Estimates, from a fitted model

For each compound: ML-estimated refractive index; ML-estimated thermal conductivity [W/(m K)]; ML-estimated bandgap [eV]
Ba3Nd8TeO14 2.2, 1.8, 3.51
RbBSi2O6 1.6, 2.6, 7.39
Co0.01Fe0.7H2Mg0.2Mn0.09O2 1.7, 3.0, 2.95
(NF4)2PtCl4 1.7, 1.1, 2.78
Ga(BrO3)3 1.8, 1.9, 4.85
CaBr2O6 1.7, 2.0, 5.44
Na6Tm4Se3O18 1.7, 2.1, 4.22
Sc0.8Yb1.2Si2O7 1.7, 4.4, 4.17
KReSe4 2.8, 1.3, 1.45
TlSrZrF7 1.6, 0.79, 6.10
Sr2GeP2H10O14 1.6, 1.1, 6.16
Rb4O3 1.7, 1.2, 2.37
NiH4NF3 (Pm-3m, No. 221) 1.5, 3.0, 4.80
Ba3Ga2Si3O12 1.7, 2.8, 5.59
K2Ta2V7HO24 2.0, 2.1, 2.35
Zr0.95Ti0.05ClO0.43 (R-3m, No. 166) 2.5, 2.2, 0.68